Rough figures, taken from calculations and perturbed at random.

Approximate r2SCAN+rVV10 with HSE06 band edges predicts the barrier height for electrons going from MoS₂ to Mo₀.₇₅W₀.₂₅Te₂ for a bilayer with Mo₀.₇₅W₀.₂₅Te₂ on top of MoS₂ to be 0.5 eV.
If you need the barrier height for electrons going from SnS to SbI₃ for a bilayer with SbI₃ on top of SnS, approximate r2SCAN+rVV10 with HSE06 band edges gives -0.9 eV.
The approximate r2SCAN+rVV10 with HSE06 band edges value of the barrier height for electrons going from WSeTe to PtTeS for PtTeS on WSeTe (remark: unreliable, as it has next to no gap) is about -1.6 eV.
The barrier height for electrons going from BiI₃ to GaSe for a bilayer with GaSe on top of BiI₃, according to approximate r2SCAN+rVV10 with HSE06 band edges, is about 1.4 eV.
Entry for a bilayer with SnSb₂Te₄ on top of Bi₂Se₃ (remark: unreliable, as it has next to no gap): approximate r2SCAN+rVV10 with HSE06 band edges barrier height for electrons going from Bi₂Se₃ to SnSb₂Te₄ = 0.2 eV.
Using approximate r2SCAN+rVV10 with HSE06 band edges, we find that the barrier height for electrons going from InSe to GeSe for GeSe on InSe is about 0.90 eV.
According to approximate r2SCAN+rVV10 with HSE06 band edges, the barrier height for electrons going from In₂Se₃-tet to BN for BN on In2Se3-tet equals about 2.9 eV.
[approximate r2SCAN+rVV10 with HSE06 band edges] The barrier height for electrons going from WSSe to Mo₀.₅W₀.₅Te₂ for a bilayer with Mo₀.₅W₀.₅Te₂ on top of WSSe is -0.28 eV.
